Machine-learning estimates, not calculations

## P21/m Bi2In4S9(001) on Pnma CaZrO3(100)
surrogate r2SCAN+rVV10 results
separation work: 1.26 J/m^2

## ScPd$_{3}$(110)/MgAg(111)
surrogate r2SCAN+rVV10 results
separation work: 3.32 J/m^2

## HfMo$_{2}$(110)/calcium chloride (110)
surrogate r2SCAN+rVV10 results
remark: this method failed a lab check: work of separation
separation work: 0.8 J/m^2

## MgAu(110)/osmium diphosphide (010)
surrogate r2SCAN+rVV10 results
remark: this method failed a lab check: work of separation
separation work: 1.82 J/m^2

## titanium diboride (10$\bar{1}$2)/cubic copper(I) iodide (110)
surrogate r2SCAN+rVV10 results
remark: this method failed a lab check: work of separation
separation work: 1.72 J/m^2

## Co$_{2}$FeAl(110)/silver indium sulfide (110)
surrogate r2SCAN+rVV10 results
remark: this method failed a lab check: work of separation
separation work: 2.04 J/m^2

## titanium disilicide (111) [Fddd]/BST50(110) [perovskite (100)]
surrogate r2SCAN+rVV10 results
remark: this method failed a lab check: work of separation
separation work: 1.22 J/m^2

## V-ended trivanadium silicide (001)/nickel monoaluminide (110) interface
surrogate r2SCAN+rVV10 results
remark: this method has passed no lab check, and failed one on pairs that react
ideal work of separation (W$_{sep}$): 3.23 J/m^2

## Ta$_{4}$AlC$_{3}$(0001)/Zr$_{3}$AlN(001)
surrogate r2SCAN+rVV10 results
separation work: 3.77 J/m^2

## hexagonal cadmium sulfide (10$\bar{1}$0)/Zn$_{3}$Mo$_{2}$O$_{9}$(001)
surrogate r2SCAN+rVV10 results
separation work: 0.67 J/m^2

## HfIr$_{3}$(100)/RuAl$_{2}$(001)
surrogate r2SCAN+rVV10 results
remark: this method failed a lab check: work of separation
separation work: 4.81 J/m^2

## Nb$_{3}$B$_{4}$(101)/dicobalt silicide (001)
surrogate r2SCAN+rVV10 results
separation work: 4.76 J/m^2

## RuAl$_{2}$(001)/strontium fluoride (110)
surrogate r2SCAN+rVV10 results
separation work: 0.59 J/m^2

## Fm-3m Au(100) on I4mm Pb2ZrTiO6(110) [perovskite (100)]
surrogate r2SCAN+rVV10 results
remark: this method failed a lab check: work of separation
separation work: 1.03 J/m^2

## ZrPtGe(001)/lead telluride (100)
surrogate r2SCAN+rVV10 results
remark: this method failed a lab check: work of separation
separation work: 1.35 J/m^2

## Pm-3m FeCo(110) on Pa-3 CuS2(100)
surrogate r2SCAN+rVV10 results
separation work: 2.68 J/m^2

## cobalt(II,III) oxide (110)/indium phosphide (110)
surrogate r2SCAN+rVV10 results
separation work: 1.77 J/m^2

## Cr$_{3}$C(010)/Zr$_{2}$Ni(110)
surrogate r2SCAN+rVV10 results
separation work: 5.09 J/m^2

## pentatantalum trisilicide (110)/titanium trialuminide (101)
surrogate r2SCAN+rVV10 results
separation work: 4.53 J/m^2

## R-3m RbTbS2(10-14) on P63/mmc SrIn2P2(10-10)
surrogate r2SCAN+rVV10 results
separation work: 0.62 J/m^2

## titanium diantimonide (101)/LaZn$_{5}$(0001)
surrogate r2SCAN+rVV10 results
separation work: 1.96 J/m^2

## Co$_{2}$MnSn(111)/CaAg(111)
surrogate r2SCAN+rVV10 results
separation work: 2.66 J/m^2

## Co$_{2}$FeSi(110)/hafnium carbide (100)
surrogate r2SCAN+rVV10 results
separation work: 3.36 J/m^2

## cobalt monoboride (001)/potassium chloride (100)
surrogate r2SCAN+rVV10 results
remark: this method failed a lab check: work of separation
separation work: 0.53 J/m^2